Surrogate-model predictions

compound; functional; remark; W_sep [J/m²]
hexagonal TaS₂ (0001)/hexagonal K₃P (101̄0); surrogate r2SCAN+rVV10; this method failed a lab check: work of separation; 0.9
cubic PdCu₃ (100)/α-Al (100); surrogate r2SCAN+rVV10; -; 3.8
Ce (111) coating on MnP-structured NiGe (111); surrogate r2SCAN+rVV10; this method has passed no lab check, and failed one on pairs that react; 2.9
cubic HoTl (100)/cubic ScSe (100); surrogate r2SCAN+rVV10; -; 1.7
Ag (111) coating on Ga₂O₃ (0001) (corundum type); surrogate r2SCAN+rVV10; this method failed a lab check: a work of adhesion's change between two substrates; 1
Ag(111) on YAlO3(001) (orthorhombic perovskite structure); surrogate r2SCAN+rVV10; this method failed a lab check: a work of adhesion's change between two substrates; 0.8
P63/mmc Re(10-10) on R-3c Al2O3(01-12); surrogate r2SCAN+rVV10; this method failed a lab check: work of separation; 1.6
tetragonal Ti₅Se₄ (100)/cubic SiGe (110); surrogate r2SCAN+rVV10; this method failed a lab check: work of separation; 1.2